compound; symmetry; theory; heat of formation [eV atom⁻¹]
Rh₂AuAs₄; Fd3̄m, No. 227; ML-r2SCAN+rVV10; -0.28